Throughout this document, values are a machine-learned model's estimates of what the named functional would produce, not calculations or measurements. Some random noise has been added.

With estimated r2SCAN+rVV10, the relaxed work of adhesion for Au(111)/Ti-ended tetragonal perovskite-type PbTiO3(100) with N at an areal density of 6.1 nm^-2 between film and substrate (remark: this method failed a lab check: a work of adhesion's change between two substrates) is about 0.52 J/m2.
Question: For the Pd(001)-on-CaO(001) (rock salt structure) interface carrying Al at 1/4 monolayer coverage (remark: not checked against measurements), what is the separation energy per unit area (after relaxation, impurity kept on the side that minimizes the energy) in estimated r2SCAN? Answer: 1.39 J/m2.
With estimated HSE06, the pair binding strength (energy by which the neutral pair lies below its separate neutral constituents) for the Ca_Si substitutional defect with interstitial F as its nearest neighbour in Si is about 2.5 eV.
Applied to the nearest-neighbour pair of the Li interstitial and the Ca_Si substitutional defect in ZrSiO4, estimated HSE06 gives the neutral-pair binding energy (positive when the pair is more stable than its separate neutral parts) as 5.8 eV.
If estimated r2SCAN is used for vanadium at an interstitial site at the plane of contact between MoSi2 (MoSi2 type) and Ge(110) (remark: an idealized interface), the resulting segregation energy per dopant atom is -1.93 eV.
Our estimated r2SCAN estimate of the work of separation (relaxed separated slabs minus the joined interface, per unit area, with the impurity on its preferred side) for an overlayer of Ir(111) on HfO2(101) (tetragonal zirconia structure) with 0.57 ML of F at the buried interface (remark: not checked against measurements) is 1.3 J/m².
According to estimated HSE06, the pairing energy (isolated neutral defects minus neutral pair, positive if bound) for a single Mg atom replacing Ge and one Li atom in an interstitial position side by side in Ge (Fd-3m) equals 1.5 eV.
In the estimated HSE06 description of the Cl_i defect added to the vacancy-centred BiV cluster in germanium, the attachment energy (one extra neutral interstitial joining a neutral cluster, positive if bound) is 2.41 eV.
The energy of segregation (dopant at the optimal interface site minus dopant in the semiconductor) that estimated r2SCAN assigns to a substitutional In atom at the plane of contact between Al and Si(110) (remark: an idealized interface) is about -1.33 eV.
For N on a host lattice site sitting between the Ti5Ge3 film and the Ge(001) surface (remark: an idealized interface), the estimated r2SCAN segregation energy (best interface site versus semiconductor bulk, negative values favour pile-up) is about -3.66 eV.
This section concerns an interface between Ca5Ge3 and SiGe(001) containing a single Li interstitial (remark: an idealized interface), whose energy of segregation (dopant at the optimal interface site minus dopant in the semiconductor) in estimated r2SCAN is about -0.5 eV.
For one F atom in an interstitial position placed at the Re-on-SiGe(001) interface (remark: an idealized interface), the interfacial segregation energy at the estimated r2SCAN level of theory is -1.1 eV.
